Estimated by a model fitted to DFT

formula	method	remark	work of separation [J m⁻²]
Pn-3m Ag2O(100) on C2/m Sc2Si2O7(010)	estimated r²SCAN+rVV10	-	1.6
cubic NiMnSb(111) with a hexagonal NbSe2(0001) overlayer	estimated r²SCAN+rVV10	-	1.7
tetragonal Ta2Si(101) with a hexagonal Hf5Ge3(10-11) overlayer	estimated r²SCAN+rVV10	-	4.2
C2/c Cu6Sn5(001) on P63/mmc Pm(0001)	estimated r²SCAN+rVV10	-	2.7
tetragonal Fe2B(211) with a fcc Cu(111) overlayer	estimated r²SCAN+rVV10	-	3.6
cubic SrSe(100) with a tetragonal TaP(001) overlayer	estimated r²SCAN+rVV10	this method failed a lab check: work of separation	1.4
Ca(001) on HfC(001) (rock salt structure)	estimated r²SCAN+rVV10	this method has passed no lab check, and failed one on pairs that react	1.6
trigonal CaZn2P2(10-11) with an orthorhombic Sc2S3(001) overlayer	estimated r²SCAN+rVV10	-	0.7
3C-Ag(111) with a L12 ThRh3(111) overlayer	estimated r²SCAN+rVV10	-	2.8
Pm-3m CoAl(110) on R-3m Bi2Se3(0001)	estimated r²SCAN+rVV10	this method failed a lab check: work of separation	1.1
cubic Ca(100) with a rhombohedral Zr3O(10-11) overlayer	estimated r²SCAN+rVV10	-	1.6
R-3m CuAlO2(01-12) on Pm-3m SrZrO3(110)	estimated r²SCAN+rVV10	-	1.6
mullite-type Bi2Al4O9(001) with a hexagonal MgTe(11-20) overlayer	estimated r²SCAN+rVV10	-	0.8
film of RuAl(110) on BaWO4(001)	estimated r²SCAN+rVV10	this method failed a lab check: a work of adhesion's change between two substrates	0.6
P42/mnm MoO2(101) on R-3 ZnSnF6(01-12)	estimated r²SCAN+rVV10	this method failed a lab check: work of separation	1.2
Cmcm ZrSi2(010) on Fm-3m AcH2(111)	estimated r²SCAN+rVV10	-	2
NaCl-type InTe(111) with a cubic Nb3Sn(100) overlayer	estimated r²SCAN+rVV10	-	2.4
Fd-3m NdMg2(110) on Pm-3m LaPd3(110)	estimated r²SCAN+rVV10	-	3.2
hexagonal Nb2AlC(0001) with a tetragonal CuAu(110) overlayer	estimated r²SCAN+rVV10	-	4.4
orthorhombic BiNbO4(110) with a cementite-type Cr3C(010) overlayer	estimated r²SCAN+rVV10	this method failed a lab check: work of separation	3.7
Pnma TiB(001) on R-3m NaN3(11-20)	estimated r²SCAN+rVV10	this method failed a lab check: work of separation	1.2
cubic CoAl(110) with a hexagonal ScB2(10-11) overlayer	estimated r²SCAN+rVV10	-	3.7
cubic CdTe(110) with a cubic AgBr(110) overlayer	estimated r²SCAN+rVV10	-	0.5
MAX-phase V2GaC(0001) with a cubic LaSe(100) overlayer	estimated r²SCAN+rVV10	-	2.2
3C-Ag(110) with a tetragonal YSi2(001) overlayer	estimated r²SCAN+rVV10	-	2.2
B2 ThTe(110) with a cubic PtAl(110) overlayer	estimated r²SCAN+rVV10	-	2.8
rhombohedral MgCN2(11-20) with a hexagonal TiB2(0001) overlayer	estimated r²SCAN+rVV10	this method failed a lab check: work of separation	2.5
tetragonal Ti4O5(001) with a tetragonal Ta4N5(001) overlayer	estimated r²SCAN+rVV10	-	3.5
rhombohedral CuRhO2(01-12) with a tetragonal NbAs(001) overlayer	estimated r²SCAN+rVV10	this method failed a lab check: work of separation	3.8
CaF2-type NiSi2(111) with a B32 LiGa(111) overlayer	estimated r²SCAN+rVV10	-	1.5
film of Cu3Au(111) on O-terminated PdCoO2(0001)	estimated r²SCAN+rVV10	this method has passed no lab check, and failed one on pairs that react	2.5
Im-3m Na(100) on Pm-3n W(100)	estimated r²SCAN+rVV10	-	1.5